Estimated by a model fitted to DFT

At the ML-estimated r²SCAN+rVV10 level, Fm-3m ZrN(100) on P63/mmc V2AlC(0001) shows a work of separation (WoS) of 2.91 J/m².

According to ML-estimated r²SCAN+rVV10, the tetragonal BaSrTi₂O₆ (110) [perovskite (100)]/cubic KTaO₃ (100) interface has a work of separation (WoS) of 1.19 J/m².

At the ML-estimated r²SCAN+rVV10 level, P-3m1 AgScSe2(10-12) on Fm-3m NaCl(100) shows a work of separation (WoS) of 0.44 J/m².

According to ML-estimated r²SCAN+rVV10, the orthorhombic YGe (001)/cubic Au (110) interface has a work of separation (WoS) of 2.83 J/m².